According to ML-r2SCAN meta-GGA, Ba2Sr2Zn3O7 [C2/m] (at 300 K) has a k_L (no isotope scattering) of 2.65 W/m-K. According to ML-r2SCAN+rVV10, tetragonal strontium thorium phosphide SrThP2 [I41/amd, tetragonal] has an enthalpy of formation of -1.61 eV per atom. At the ML-r2SCAN+U level, VMo3(PO4)6 [P1] shows an effective mass of electrons of 9.2 m_0. At the ML-r2SCAN meta-GGA level, one gallium and one yttrium atom with their lattice sites swapped in hexagonal CaYGa intermetallic [P-62m, hexagonal] (charge: 0) shows a formation energy of a close antisite pair of 2.88 eV. At the ML-r2SCAN meta-GGA level, a-Al2O3 with a BaCd metal gate, with 7 interfacial O atoms per nm² (remark: a learned potential made the glass) shows an ideal work of separation with unrelaxed surfaces of 2.46 J/m^2. According to ML-r2SCAN meta-GGA, monoclinic Cr2Ir4Ni2Ti9Y [Cm, monoclinic] has a plasma energy of 2.14 eV. According to ML-r2SCAN meta-GGA, the (311) surface of Ga2HfIn [Fm-3m] has a work function Φ of 4.15 eV. At the ML-r2SCAN+rVV10 level, hexagonal Ca5Ni3 intermetallic [P63/mcm, hexagonal] shows an enthalpy of formation of 0.02 eV per atom.